{"compound": "In₀.₃₇₅Al₀.₃₇₅Ga₀.₂₅As₀.₆₂₅P₀.₃₇₅/In₀.₁₂₅Al₀.₈₇₅As₀.₄₃₇₅Sb₀.₅₆₂₅ heterostructure on InP(001)", "method": "ML-HSE06 + SOC", "remark": "this method failed a lab check", "valence band step from In₀.₁₂₅Al₀.₈₇₅As₀.₄₃₇₅Sb₀.₅₆₂₅ to In₀.₃₇₅Al₀.₃₇₅Ga₀.₂₅As₀.₆₂₅P₀.₃₇₅ [eV]": -0.4}
{"compound": "Pm-3m HoHg(100) on F-43m AlP(110)", "method": "ML-r2SCAN+rVV10 with HSE06 band edges", "remark": "this method failed a lab check; 4f levels left out", "φBn [eV]": 0.5}
{"compound": "amorphous Sr78Si13Hf9 oxide", "method": "ML-r2SCAN with HSE06's shift", "remark": "a learned potential made the glass; this method failed a lab check", "estimated Tauc gap [eV]": 4.5}
{"compound": "SiC(110) [F4̄3m] on BaF₂(110), fit 2", "method": "ML-r2SCAN+rVV10 with HSE06 band edges", "valence band step from BaF₂ to SiC [eV]": 4.9}
{"compound": "AuLaBaSe₄", "space_group": "P2₁, #4", "method": "ML-HSE", "estimated band-gap energy [eV]": 1.0}
{"compound": "MgLa₂BaO₅", "space_group": "I4/mcm, #140", "system": "vacancy on the Mg sublattice, optimal growth conditions for forming the defect", "method": "ML-r2SCAN with HSE06 band edges", "remark": "further charges may be stable", "defect formation enthalpy with the Fermi energy at midgap [eV]": 0.0}
{"compound": "Ga₀.₅₆₂₅In₀.₄₃₇₅Sb/Ga₀.₃₇₅Al₀.₆₂₅Sb heterostructure on GaAs₀.₁₂₅Sb₀.₈₇₅(001)", "method": "ML-HSE06 + SOC", "remark": "this method failed a lab check", "valence band step from Al₀.₆₂₅Ga₀.₃₇₅Sb to In₀.₄₃₇₅Ga₀.₅₆₂₅Sb [eV]": 0.4}
{"compound": "GaSb/MgTe₀.₅₆₂₅S₀.₄₃₇₅ heterostructure on InP(110)", "method": "ML-HSE06 + SOC", "remark": "this method failed a lab check", "conduction band step from GaSb to MgS₀.₄₃₇₅Te₀.₅₆₂₅ [eV]": 0.4}